Task: estimate the ML-r2SCAN result for Sr2Hf7Zr3TcO24 in P1 (at 300 K).
Answer: isotopically pure κph 4.4 W/m-K

Task: estimate the ML-r2SCAN result for Na2GeSe4 in Pnma, no. 62.
Answer: direction-averaged phonon thermal conductivity of the isotopically pure crystal at 300 K from the Boltzmann transport equation with r2SCAN 0.79 W/m-K

Q: What does ML-r2SCAN give for ErPtSb in F-43m, no. 216?
A: The direction-averaged phonon thermal conductivity of the isotopically pure crystal at 300 K from the Boltzmann transport equation with r2SCAN is 6.6 W/m-K.

Q: What does ML-r2SCAN give for Ta5Nb5Cu30Te24Se16 in P-4m2 (at 300 K)?
A: The isotopically pure κph is 3.4 W/m-K.